# Predictions of a model fitted to DFT for known or invented materials (not simulated directly)

Formula	Space group	Method	Estimated E_gap [eV]
Ru2Tc(NH3)10Cl10	C2/m	ML-r²SCAN+rVV10	0.91
ScHfB4	Immm, no. 71	ML-r2SCAN meta-GGA	0.00
ordered Cs2.5Rb0.5AlCuAs	Cm, no. 8	ML-r²SCAN+rVV10	0.53
Ca4Ga9Ge3Au12	I4cm, no. 108	ML-r2SCAN meta-GGA	0.00
Ga-1212 (Sr2YCu2GaO7)	-	ML-r2SCAN meta-GGA	0.57
SrBe2N2	I4/mcm, no. 140	ML-r2SCAN meta-GGA	2.34
SrSi3BPt3Rh6	P3, no. 143	ML-r2SCAN meta-GGA	0.00
La8YGa2	C2/m, no. 12	ML-r2SCAN meta-GGA	0.00